Within ML-r²SCAN+rVV10, Cu(100)/BaNb<sub>7</sub>O<sub>9</sub>(001) (remark: this method failed a lab check) is found to have a work of separation W<sub>sep</sub> of 1.4 J/m2. Within ML-r²SCAN+rVV10, Ba<sub>5</sub>SnS<sub>6</sub> (space group C2/m) (calculated at 300 K) is found to have an isotopically pure κ<sub>ph</sub> of 1.4 W m-1 K-1. Within ML-r²SCAN, quasi-harmonic to first order, Sc2Ga2Ge3 (space group C2/m) is found to have a direction-averaged linear expansion coefficient α<sub>L</sub>(300 K) computed with the r2SCAN functional of 13 10⁻⁶/K. PbPuF<sub>6</sub> (space group R-3m) (calculated at 300 K) was studied in ML-r2SCAN meta-GGA, where its isotopically pure κ<sub>ph</sub> equals 1.2 W m-1 K-1. Within ML-r²SCAN+rVV10, Bi<sub>2</sub>Ru<sub>2</sub>O<sub>7</sub>(110)/Pm(0001) (remark: this method failed a lab check) is found to have a work of separation W<sub>sep</sub> of 5.0 J/m2. Within ML-HSE06 with spin-orbit coupling where it matters, averaged at 300 K, over all directions, Cu2MgSnTe4 (space group I-42m) is found to have a ⟨m<sub>h</sub>*⟩ (HSE06) of 0.5 m₀. La<sub>8</sub>RuPd<sub>2</sub>(201) (space group C2/m) was studied in ML-r2SCAN meta-GGA, where its work function equals 2.7 eV. monolayer MoSe2 on Rh(110) was studied in ML-r²SCAN+rVV10 with HSE06 band edges (remark: this method failed a lab check), where its Schottky barrier height for electrons equals 0.9 eV. Within ML-RPBE, VSi<sub>2</sub>(101) (space group Pnma) is found to have a work function of 4.4 eV. Within ML-HSE06+SOC, the Zn<sub>0.4375</sub>Mg<sub>0.5625</sub>S<sub>0.6875</sub>Te<sub>0.3125</sub>/Cd<sub>0.375</sub>Mg<sub>0.625</sub>S<sub>0.75</sub>Se<sub>0.25</sub> interface, pseudomorphic on In<sub>0.875</sub>Al<sub>0.125</sub>As(001) (remark: this method failed a lab check) is found to have a valence band step from the second layer to the first layer of 0.9 eV. NbFe<sub>3</sub>Ru<sub>2</sub> (space group C2/m) was studied in ML-r2SCAN meta-GGA, where its plasma energy ħω_p equals 3.0 eV. GeNb3N4 (space group P-3m1) was studied in ML-r2SCAN meta-GGA, where its predicted bandgap equals 0.0 eV.